A fitted model's guesses for real and hypothetical materials (not first-principles results)

ML-r2SCAN+rVV10 run on single-layer bismuth telluride contacted by ruthenium (10-10) finished: work of separation without relaxation = 3.34 J/m2
ML-r2SCAN+rVV10 run on single-layer α-In2Se3 (tetrahedral indium down) contacted by cadmium (0001) finished: work of separation without relaxation = 0.36 J/m2
ML-r2SCAN+rVV10 run on single-layer bismuth selenide contacted by scandium (0001) finished: work of separation without relaxation = 5.70 J/m2
ML-r2SCAN+rVV10 run on single-layer WSi2N4 contacted by Pt3Sn (111) finished: work of separation without relaxation = 0.48 J/m2
ML-r2SCAN+rVV10 run on single-layer zirconium nitride chloride contacted by HfSiS finished: work of separation without relaxation = 0.24 J/m2
ML-r2SCAN+rVV10 run on single-layer α-In2Se3 (octahedral indium down) contacted by gold (111) finished: work of separation without relaxation = 0.72 J/m2
ML-r2SCAN+rVV10 run on monolayer Bi2Se3 on Sn(101) finished: work of separation without relaxation = 0.41 J/m2
ML-r2SCAN+rVV10 run on monolayer PtTe2 on Pd(111) finished: work of separation without relaxation = 1.93 J/m2